Rough figures, taken from calculations and perturbed at random

Within approximate HSE06, Zn on Al's site next to Zn on Al's site in α-Al2O3 (space group R-3c) is found to have a binding energy (positive if they attract) (between neutral defects) of 0.71 eV.

A phosphorus–phosphorus defect pair (P(C)–P(Si)) in 4H-carborundum was studied in approximate HSE06, where its binding energy (positive if they attract) (Fermi level at mid-gap) equals -0.45 eV.

Within approximate HSE06, a selenium–tellurium defect pair (Se(As)–Te(As)) in zinc-blende gallium monoarsenide (space group F-43m) is found to have a binding energy (positive if they attract) (between neutral defects) of -0.21 eV.

A vacancy–hydrogen defect pair (V(Cd)–H(i)) in sphalerite-type cadmium(II) telluride was studied in approximate HSE06, where its binding energy (positive if they attract) (v_Cd(-2) + H_i(+1) → v_Cd–H_i(-1)) equals 1.18 eV.

Within approximate HSE06, an indium–titanium defect pair (In(Hf)–Ti(Hf)) in monoclinic hafnium(IV) oxide is found to have a binding energy (positive if they attract) (Fermi level at the conduction band's bottom) of -0.43 eV.

A fluorine–scandium defect pair (F(O)–Sc(Mg)) in rock-salt magnesium monoxide was studied in approximate HSE06, where its binding energy (positive if they attract) (F_O(+1) + Sc_Mg(+1) → F_O–Sc_Mg(+2)) equals -0.88 eV.

An aluminum–silicon defect pair (Al(Si)–Si(Hf)) in hafnium(IV) silicate (space group I41/amd) was studied in approximate HSE06 (remark: Al_Si–Si_Hf can rearrange into a lower defect), where its binding energy (positive if they attract) (between neutral defects) equals 1.62 eV.

Within approximate HSE06, P on S's site next to W on Mo's site in 2H-MoS2 (space group P63/mmc) is found to have a binding energy (positive if they attract) (Fermi level at the valence band's top) of -0.13 eV.

Within approximate HSE06, B on Al's site next to Be on Al's site in wurtzite AlN (space group P63mc) is found to have a binding energy (positive if they attract) (B_Al(0) + Be_Al(-1) → B_Al–Be_Al(-1)) of 0.17 eV.

A fluorine–vacancy defect pair (F(O)–V(Si)) in zircon (ZrSiO4) was studied in approximate HSE06 (remark: F_O–v_Si(+1) can rearrange into a lower defect; the host may rearrange around F_O–v_Si(+1); F_O–v_Si can rearrange into a lower defect; v_Si(0) can rearrange into a lower defect; the host may rearrange around v_Si(0); v_Si can rearrange into a lower defect), where its binding energy (positive if they attract) (F_O(+1) + v_Si(0) → F_O–v_Si(+1)) equals 1.88 eV.

Within approximate HSE06, a hafnium–hafnium defect pair (Hf(La)–Hf(La)) in A-lanthanum sesquioxide is found to have a binding energy (positive if they attract) (Fermi level at the conduction band's bottom) of 0.22 eV.

Within approximate HSE06, a gallium–oxygen defect pair (Ga(Ge)–O(i)) in diamond-cubic germanium is found to have a binding energy (positive if they attract) (between neutral defects) of 0.12 eV.

A vacancy of Te next to a vacancy of Te in ZnTe (space group F-43m) was studied in approximate HSE06 (remark: v_Te–v_Te can rearrange into a lower defect; v_Te can rearrange into a lower defect), where its binding energy (positive if they attract) (between neutral defects) equals 0.26 eV.

Within approximate HSE06, Ga on Zn's site next to a vacancy of Zn in wurtzite ZnO (space group P63mc) is found to have a binding energy (positive if they attract) (Ga_Zn(+1) + v_Zn(-2) → Ga_Zn–v_Zn(-1)) of 0.87 eV.

Within approximate HSE06, a calcium–calcium defect pair (Ca(Zr)–Ca(Zr)) in monoclinic zirconium(IV) oxide (space group P21/c) (remark: the host may rearrange around Ca_Zr–Ca_Zr(0); the host may rearrange around Ca_Zr(0)) is found to have a binding energy (positive if they attract) (between neutral defects) of 0.77 eV.

A fluorine–tin defect pair (F(O)–Sn(Ga)) in β-gallium sesquioxide (space group C2/m) was studied in approximate HSE06, where its binding energy (positive if they attract) (between neutral defects) equals -0.01 eV.